Surrogate-model predictions

compound & theory & remark & work of separation [J/m²] \\
\hline
tetragonal CoPt(100) grown on hexagonal GaN(11-20) & ML-r²SCAN+rVV10 & this method failed a lab check: work of separation & 2.38 \\
monoclinic Lu2WO6(101) grown on SiO2(110) (I-42d) & ML-r²SCAN+rVV10 & - & 2.35 \\
Pnnm FeP2(101) on I41/a SrWO4(001) & ML-r²SCAN+rVV10 & - & 0.68 \\
α-Th(100) grown on tetragonal ZnF2(110) & ML-r²SCAN+rVV10 & this method failed a lab check: work of separation & 2.34 \\